These notes report only estimates from a machine-learned model of what the named methods would give, not calculations or measurements. Some random noise has been added.

If estimated HSE06 is used for an extra oxygen atom between lattice sites trapped by the vacancy-dopant cluster S2V in Ge, the resulting attachment energy (one extra neutral interstitial joining a neutral cluster, positive if bound) is 1.8 eV.
[estimated HSE06] The total binding energy (neutral cluster relative to all its separate neutral parts, positive if bound) for the vacancy-centred P2BeV cluster in diamond cubic Si (Fd-3m) is 4.9 eV.
Our estimated HSE06 estimate of the binding energy (positive if they attract) (between neutral defects) for the (Ru_Ge–Zr_i) defect complex in α-Ge is about 1.84 eV.
If you need the Eb for neutral defects (> 0 is attractive) for Cl on Si's site next to interstitial W in diamond cubic Si (Fd-3m), estimated HSE06 gives 2.41 eV.
For the Nb-Cl pair (Nb_Ge–Cl_i) in diamond-cubic germanium, the complex binding energy (neutral defects, positive = bound) expected from estimated HSE06 is about 2.13 eV.
What does estimated HSE06 give for the binding energy of the complex for neutral pair from neutral constituents (energy released on pairing) of the Fe interstitial paired with the Pd interstitial in zinc-blende Si0.5Ge0.5 (F-43m, ordered alloy)? 1.08 eV.
Our estimated HSE06 estimate of the E_bind for neutral pair from neutral constituents (positive = bound) for substitutional gold on the germanium site complexed with substitutional sulfur on the silicon site in zincblende SiGe (alloy in an ordered configuration) is 1.8 eV.
In the estimated HSE06 description of the S2Ge2V complex in silicon-I, the total binding energy (energy released on assembling the neutral cluster from isolated neutral defects) is 6.5 eV.
